{"formula": "Ce2LiRb3S6", "sg": "C2/m", "xc": "ML-r²SCAN+rVV10", "remark": "without LO-TO splitting", "highest phonon wavenumber at q = 0 (without LO–TO splitting) [cm⁻¹]": 309}
{"formula": "Ba3Hf2InO9", "sg": "P-3m1", "xc": "ML-r²SCAN", "remark": "without LO-TO splitting", "highest phonon wavenumber at q = 0 (without LO–TO splitting) [cm⁻¹]": 740}
{"formula": "Mn5Nb2O20Sc2Ti2", "sg": "P1", "xc": "ML-HSE", "remark": "without LO-TO splitting", "highest phonon wavenumber at q = 0 (without LO–TO splitting) [cm⁻¹]": 827}
{"formula": "CaBe3O4", "sg": "Ama2", "xc": "ML-r²SCAN+U", "remark": "without LO-TO splitting", "highest phonon wavenumber at q = 0 (without LO–TO splitting) [cm⁻¹]": 987}
{"formula": "Ga2PdSe4", "sg": "C2/m", "xc": "ML-r²SCAN+rVV10", "remark": "without LO-TO splitting", "highest phonon wavenumber at q = 0 (without LO–TO splitting) [cm⁻¹]": 285}
{"formula": "KS3Sb", "sg": "Pmc2_1", "xc": "ML-HSE06+D3", "remark": "without LO-TO splitting", "highest phonon wavenumber at q = 0 (without LO–TO splitting) [cm⁻¹]": 418}
{"formula": "elpasolite F6FeNaRb2", "xc": "ML-r²SCAN+U", "remark": "without LO-TO splitting", "highest phonon wavenumber at q = 0 (without LO–TO splitting) [cm⁻¹]": 515}
{"formula": "Sr3SO6", "sg": "R-3", "xc": "ML-r²SCAN", "remark": "without LO-TO splitting", "highest phonon wavenumber at q = 0 (without LO–TO splitting) [cm⁻¹]": 837}
{"formula": "AlBaPt", "sg": "F-43m", "xc": "ML-r²SCAN", "remark": "without LO-TO splitting", "highest phonon wavenumber at q = 0 (without LO–TO splitting) [cm⁻¹]": 273}
{"formula": "BiSnTe", "sg": "P4/nmm", "xc": "ML-r²SCAN+rVV10", "remark": "without LO-TO splitting", "highest phonon wavenumber at q = 0 (without LO–TO splitting) [cm⁻¹]": 131}
{"formula": "Y3BO6", "sg": "Cmc21", "xc": "ML-r²SCAN0", "remark": "without LO-TO splitting", "highest phonon wavenumber at q = 0 (without LO–TO splitting) [cm⁻¹]": 959}
{"formula": "AgBaPd2Se11SiSm3", "sg": "R-3", "xc": "ML-r²SCAN+rVV10", "remark": "without LO-TO splitting", "highest phonon wavenumber at q = 0 (without LO–TO splitting) [cm⁻¹]": 417}
{"formula": "wurtz-stannite Ag2S4SiZn", "xc": "ML-r²SCAN", "remark": "without LO-TO splitting", "highest phonon wavenumber at q = 0 (without LO–TO splitting) [cm⁻¹]": 519}
{"formula": "Ba2PdRuO6", "sg": "Cm", "xc": "ML-r²SCAN", "remark": "without LO-TO splitting", "highest phonon wavenumber at q = 0 (without LO–TO splitting) [cm⁻¹]": 693}
{"formula": "C17H21NO", "sg": "P-1", "xc": "ML-r²SCAN+rVV10", "remark": "without LO-TO splitting", "highest phonon wavenumber at q = 0 (without LO–TO splitting) [cm⁻¹]": 3173}
{"formula": "YNiO(PO4)", "sg": "P-1", "xc": "ML-r²SCAN+U", "remark": "without LO-TO splitting", "highest phonon wavenumber at q = 0 (without LO–TO splitting) [cm⁻¹]": 1092}
{"formula": "EuF4K", "sg": "Pnma", "xc": "ML-r²SCAN", "remark": "without LO-TO splitting", "highest phonon wavenumber at q = 0 (without LO–TO splitting) [cm⁻¹]": 442}
{"formula": "Cu8Ga7O16Rh", "sg": "Pc", "xc": "ML-r²SCAN", "remark": "without LO-TO splitting", "highest phonon wavenumber at q = 0 (without LO–TO splitting) [cm⁻¹]": 736}
{"formula": "Hf7SiNiSb3", "sg": "Pnma", "xc": "ML-r²SCAN", "remark": "without LO-TO splitting", "highest phonon wavenumber at q = 0 (without LO–TO splitting) [cm⁻¹]": 326}
{"formula": "Sr4MnFeF12", "sg": "I4/m", "xc": "ML-r²SCAN+U", "remark": "without LO-TO splitting", "highest phonon wavenumber at q = 0 (without LO–TO splitting) [cm⁻¹]": 456}
{"formula": "CoPtSn4", "sg": "R-3m", "xc": "ML-r²SCAN", "remark": "without LO-TO splitting", "highest phonon wavenumber at q = 0 (without LO–TO splitting) [cm⁻¹]": 192}
{"formula": "Sr2Co3F12", "sg": "R3m", "xc": "ML-r²SCAN+rVV10", "remark": "without LO-TO splitting", "highest phonon wavenumber at q = 0 (without LO–TO splitting) [cm⁻¹]": 586}
{"formula": "InN10Sc7Y2", "sg": "Cm", "xc": "ML-r²SCAN", "remark": "without LO-TO splitting", "highest phonon wavenumber at q = 0 (without LO–TO splitting) [cm⁻¹]": 647}
{"formula": "B2BaHfO6", "sg": "R-3", "xc": "ML-r²SCAN", "remark": "without LO-TO splitting", "highest phonon wavenumber at q = 0 (without LO–TO splitting) [cm⁻¹]": 1279}